Surrogate-model predictions

[ML-predicted r2SCAN+rVV10] Pd3B (001) on a TiGa3 (112) substrate: W_sep = 2.94 J/m²
[ML-predicted r2SCAN+rVV10] YB12 (110) on a CaMg2Sb2 (10-11) substrate (remark: this method failed a lab check: work of separation): W_sep = 1.61 J/m²
[ML-predicted r2SCAN+rVV10] ZrTe (11-20) on a NiSi2 (111) substrate: W_sep = 1.97 J/m²
[ML-predicted r2SCAN+rVV10] Ni2B (110) on a NiAl (110) substrate: W_sep = 3.99 J/m²